# Surrogate-model predictions

Calculations on CuCa$_2$BiO$_6$ (#146) with ML-r²SCAN yield a ν of the strongest IR band of 440 1/cm.
With ML-r²SCAN, we obtain for DyNaSb$_2$S$_6$ (#2) a mean acoustic wave velocity of 2.3 km s⁻¹.
Calculations on the TaN(100) (Fm$\bar{3}$m)/W(110) (Im$\bar{3}$m) interface with ML-r²SCAN+rVV10 yield a shortest interatomic distance across the interface of 2.2 Å.
With ML-r²SCAN, we obtain for Zn$_2$CsGeP$_3$ (#40) a vibrational contribution to the free energy at 298 K of -18 meV atom⁻¹.